This document contains no calculations or measurements, only machine-learned estimates of what each named method would give. Some random noise has been added.

In the ML-estimated r2SCAN+rVV10 description of a layer of Os (0001) on a substrate of C-terminated tungsten carbide-type WC (0001) with 5.7 atoms of fluorine per square nanometre sandwiched between them (remark: this method has passed no lab check, and failed one on pairs that react), the relaxed separation work (lower of the values for leaving the impurity on the film or on the substrate) is 1.0 J/m^2.
Density functional theory with ML-estimated r2SCAN+rVV10 puts the film-substrate work of separation (including relaxation, with the impurity remaining on the surface where it is more stable) for B-terminated aluminium diboride-type AlB2 (0001) covered first with a sheet density of 9.7e14 chlorine atoms per cm² and then with Al (111) (remark: this method has passed no lab check, and failed one on pairs that react) at 0.21 J/m^2.
The ML-estimated hybrid DFT (HSE06) value of the E_bind for neutral pair from neutral constituents (energy released on pairing) for a complex of Pd incorporated on the Ge sublattice and Sc incorporated on the Ge sublattice (PdGe–ScGe) in zinc-blende Si0.5Ge0.5 (ordered alloy phase) is about 1.2 eV.
System: a Pd$_{\mathrm{Ge}}$-Zr$_{\mathrm{Ge}}$ pair in zinc-blende Si$_{0.5}$Ge$_{0.5}$ (ordered alloy); functional: ML-estimated hybrid DFT (HSE06); binding energy (positive if they attract) (between neutral defects): 0.87 eV.
The short answer is that the ML-estimated hybrid DFT (HSE06) interstitial trapping energy (energy before capture minus energy after, neutral charge states throughout) for gold at an interstitial site held at a vacant site bordered by four P in substitutional positions in diamond cubic silicon is 4.0 eV.
With ML-estimated DFT (r2SCAN), the relaxed work of separation (impurity left on the energetically preferred surface) for an interface holding chlorine at a dose of 7.5e14 cm^-2 between Hf (0001) and HfO2 (111) (baddeleyite type) (remark: not checked against measurements) is 0.05 J/m^2.
The value we adopt for the ML-estimated hybrid DFT (HSE06) binding energy (positive if they attract) (between neutral defects) of interstitial Ag next to interstitial Co in diamond-cubic Ge (Fd-3m) is 0.69 eV.
The ML-estimated DFT (r2SCAN) value of the work of separation (relaxed, with the impurity staying on whichever surface gives the lower energy) for an interface holding titanium at 6.0 atoms per nm² between Cu3Au (111) and Co-terminated FeSi-type CoSi (111) (remark: not checked against measurements) is 2.7 J/m^2.
Checked the ML-estimated hybrid DFT (HSE06) binding energy for a single chlorine atom replacing S next to one chlorine atom in place of a host S atom in single-layer WS2 (remark: all defects neutral) and got 1.2 eV.
The ML-estimated r2SCAN+rVV10 functional places the work of separation for SiO2 (0001) (quartz type) coated with Mo (110), with 7.3 atoms/nm² of boron at the boundary (remark: this method failed a lab check: a work of adhesion's change between two substrates) at 0.46 J/m^2.
We report the ML-estimated r2SCAN+rVV10 relaxed adhesion energy (work per area to split the interface, minimized over which surface keeps the impurity) for Y (0001) in contact with TaN (10-11) (ε-TaN type) across an interface containing 1.0e15 atoms/cm² of fluorine (remark: this method has passed no lab check, and failed one on pairs that react) as 2.4 J/m^2.
Question: For a pair made of substitutional Cl on the O site and a vanadium interstitial defect in anatase (TiO2), what is the binding energy (positive if they attract) (between neutral defects) in ML-estimated hybrid DFT (HSE06)? Answer: -0.4 eV.
Using ML-estimated DFT (r2SCAN), we find that the relaxed interfacial work of separation for the In (101)/Al-terminated γ-LiAlO2-type LiAlO2 (101) stack with 3.6 atoms of hydrogen per square nanometre between the layers (remark: not checked against measurements) is 0.8 J/m^2.
Within the ML-estimated hybrid DFT (HSE06) approximation, the binding energy (positive if they attract) (between neutral defects) for the Naᵢ–C_Ge complex in zinc-blende SiGe (F4̄3m, ordered alloy phase) takes the value -0.07 eV.
If ML-estimated r2SCAN+rVV10 is used for the Ag (111)/rutile-type RuO2 (101) junction incorporating 8.2e14 chlorine atoms per square centimetre (remark: this method has passed no lab check, and failed one on pairs that react), the resulting relaxed separation work (lower of the values for leaving the impurity on the film or on the substrate) is 0.9 J/m^2.
Using ML-estimated hybrid DFT (HSE06), we find that the binding energy (positive if they attract) (between neutral defects) for Ca on the Ge site paired with an interstitial Co atom in zinc-blende SiGe (F-43m, ordered alloy structure) is 2.4 eV.
The value we adopt for the ML-estimated hybrid DFT (HSE06) binding energy Eb (isolated defects minus complex) for neutral defects of the vacancy-Se pair (V_O–Se_O) in anatase (titanium dioxide) is 0.19 eV.
